Estimates, from a fitted model

Columns: ML-estimated enthalpy of formation [eV/atom]; ML-estimated mean atomic volume [Å³]; ML-estimated room-temperature thermal conductivity [W m⁻¹ K⁻¹]
Gd₀.₂Lu₀.₈CoO₂.₉₆₈: -2.62 10.24 3.65
Si₀.₀₂Pd₀.₉₈: -0.05 14.81 58
MnAs₂S₇: -0.27 23.0 2.26
Mn5Fe2: -0.05 12.14 11.1
YPd: -0.86 21.6 47.6
CaYb4Al2O10: -3.64 11.92 3.41
Zn₂Ge: -0.04 17.98 21.4
AlH₂STe₅: -0.22 25.2 1.20
GaClO: -1.89 18.45 6.4
SrTm₂Si₃O₁₀: -3.52 12.78 2.27
Sr₁₀Ga₆TeO₂₂: -2.74 14.70 1.83
LaBrO₄ (space group Pnma, No. 62): -1.61 15.48 1.77
BaAlNi₂: -0.32 21.1 19.4
Cu₂Bi: 0.07 17.13 37.4
Pd4Y5: -0.84 23.0 6.6
CuAs6O10: -1.32 14.76 3.02
FeHO: -1.02 8.75 4.53
Cs₂TeAuBr₉: -0.92 36.1 0.360
GdC₆SO₉F₇: -1.80 13.96 1.91
Lu₄SbSe₂: -1.41 24.5 6.1
DyH₃: -0.63 9.58 6.5
SiWO₄: -2.48 10.67 8.9
TeS₂: 0.00 26.2 1.79
LiH2FO (space group Pm-3m): -1.90 7.75 3.55